Surrogate-model predictions

c-boron nitride, Hf_B–Ta_B complex
functional: ML-predicted HSE06
E_bind for (Hf_B-Ta_B) (q = +2) formed from Hf_B (q = +1) + Ta_B (q = +1) (energy released on pairing): -0.03 eV

zinc-blende SiGe in F-43m, Sn on Ge's site next to a vacancy of Ge, an ordered alloy
functional: estimated HSE06
E_bind for (Sn_Ge-V_Ge) (q = -2) formed from Sn_Ge (q = 0) + V_Ge (q = -2) (energy released on pairing): 0.53 eV

wurtzite ZnO in P63mc, Ag on Zn's site next to Cu on Zn's site
functional: surrogate HSE06
E_bind for Fermi level in the middle of the gap (energy released on pairing): 0.19 eV

monoclinic HfO2 in P21/c, Cd on Hf's site next to interstitial O
functional: surrogate HSE06
E_bind for Fermi level at the conduction band minimum (energy released on pairing): -0.55 eV

gallium arsenide (GaAs), As_Ga–Sn_Ga complex
functional: ML-HSE06
E_bind for (As_Ga-Sn_Ga) (q = +1) formed from As_Ga (q = 0) + Sn_Ga (q = +1) (energy released on pairing): 0.11 eV

hexagonal La2O3 in P-3m1, C on O's site next to Fe on La's site
functional: estimated HSE06
E_bind for Fermi level at the conduction band minimum (energy released on pairing): -0.34 eV

aluminum nitride (AlN), Ca_Al–Sn_Al complex
functional: surrogate HSE06
E_bind for (Ca_Al-Sn_Al) (q = 0) formed from Ca_Al (q = -1) + Sn_Al (q = +1) (energy released on pairing): 0.53 eV

gallium nitride (GaN), Sn_Ga–Liᵢ complex
functional: surrogate HSE06
E_bind for Fermi level in the middle of the gap (energy released on pairing): -0.45 eV

diamond-cubic Ge in Fd-3m, Ca on Ge's site next to In on Ge's site
functional: ML-HSE06
E_bind for (Ca_Ge-In_Ge) (q = 0) formed from Ca_Ge (q = 0) + In_Ge (q = -1) + h⁺ (energy released on pairing): 0.84 eV

zinc telluride (ZnTe), Feᵢ–Liᵢ complex
functional: ML-predicted HSE06
E_bind for (Feᵢ-Liᵢ) (q = +2) formed from Feᵢ (q = +1) + Liᵢ (q = +1) (energy released on pairing): -0.19 eV

HZO (HfZrO₄) in Pc, Ca_Hf–N_O complex, an ordered alloy
functional: ML-estimated HSE06
E_bind for (Ca_Hf-N_O) (q = +2) formed from Ca_Hf (q = -2) + N_O (q = +4) (energy released on pairing): 2.16 eV

quartz (silica) in P3₂21, Re_Si–Oᵢ complex
functional: ML-estimated HSE06
E_bind for (Re_Si-Oᵢ) (q = 0) formed from Re_Si (q = +1) + Oᵢ (q = -1) (energy released on pairing): 3.67 eV

monoclinic ZrO2 in P21/c, In on Zr's site next to interstitial N
functional: surrogate HSE06
E_bind for neutral pair from neutral constituents (energy released on pairing): 2.46 eV

silicon (Si), Be_Si–Clᵢ complex
functional: estimated HSE06
E_bind for (Be_Si-Clᵢ) (q = -1) formed from Be_Si (q = -2) + Clᵢ (q = +1) (energy released on pairing): 1.55 eV

alpha-aluminum oxide, Cd_Al–Fᵢ complex
functional: estimated HSE06
E_bind for (Cd_Al-Fᵢ) (q = -1) formed from Cd_Al (q = -1) + Fᵢ (q = 0) (energy released on pairing): 0.42 eV

β-Ga2O3 in C2/m, O on Ga's site next to interstitial Ga
functional: ML-HSE06
E_bind for (O_Ga-Gaᵢ) (q = -1) formed from O_Ga (q = -2) + Gaᵢ (q = +1) (energy released on pairing): 5.16 eV

4H-silicon carbide in P6₃mc, vanadium-on-C substitution next to a Mn interstitial
functional: surrogate HSE06
E_bind for (vanadium_C-Mnᵢ) (q = +3) formed from vanadium_C (q = +1) + Mnᵢ (q = +2) (energy released on pairing): 0 eV

HfSiO4 in I41/amd, Be on Hf's site next to Si on Hf's site
functional: estimated HSE06
E_bind for (Be_Hf-Si_Hf) (q = -2) formed from Be_Hf (q = -2) + Si_Hf (q = 0) (energy released on pairing): 0.5 eV

CuAu-type InGaAs₂, Al_Ga–Si_Ga complex, an ordered alloy
functional: ML-predicted HSE06
E_bind for neutral pair from neutral constituents (energy released on pairing): -0.03 eV

beta-silicon nitride, Re_Si–Si_N complex
functional: surrogate HSE06
E_bind for (Re_Si-Si_N) (q = +3) formed from Re_Si (q = +2) + Si_N (q = +1) (energy released on pairing): 0.41 eV

rhombohedral perovskite LAO, B_Al–Si_Al complex
functional: ML-estimated HSE06
E_bind for Fermi level at the conduction band minimum (energy released on pairing): 0.18 eV

indium phosphide (InP), V_In–Beᵢ complex
functional: ML-predicted HSE06
E_bind for (V_In-Beᵢ) (q = 0) formed from V_In (q = -2) + Beᵢ (q = +2) (energy released on pairing): 2.68 eV

MgO in Fm-3m, Ti on Mg's site next to interstitial Cu
functional: estimated HSE06
E_bind for neutral pair from neutral constituents (energy released on pairing): 0.83 eV

Si2N2O in Cmc21, Ga on Si's site next to Se on N's site
functional: ML-predicted HSE06
E_bind for Fermi level at the conduction band minimum (energy released on pairing): -0.38 eV